At the ML-DFT-r2SCAN level, Sc8Ti2Se [C2/m] shows a reflectivity at 550 nm of 50.9 %.
According to ML-r²SCAN shifted to the HSE06 gap, Rb2Pb2Ge2O7 [P-3m1] has an absorption threshold for vertical transitions at α = 1 μm⁻¹ of 4.51 eV.
According to ML-r²SCAN with HSE06's shift, amorphous Zn52In21Hf19W8 oxide (remark: a learned potential made the glass; this method failed a lab check) has a refractive index (633 nm) of 2.060.
According to ML-DFT-r2SCAN, Sc4NiAu3 [P4/n] has an imaginary part of the interband dielectric function at 3 eV of 9.3.
According to ML-DFT-r2SCAN, LiAg6Cd [C2/m] has a width of the energy range where the principal components of Re ε differ in sign of 0.000 eV.
At the ML-DFT-r2SCAN level, Mg12Ni6Au [Im-3] (remark: probably metallic, and in good metals electrons carry most of the heat) shows a κ_min of 0.86 W/(m·K).
At the ML-DFT-r2SCAN level, Sr4Sm2ErInO12 [Pn-3] shows an atomisation energy per atom of 5.74 eV per atom.
According to ML-HSE06 + spin-orbit coupling, In0.375Ga0.625As0.8125Sb0.1875/In0.875Ga0.125As0.125P0.875 on InP(001) has a predicted band gap Eg of In0.375Ga0.625As0.8125Sb0.1875 of 0.485 eV.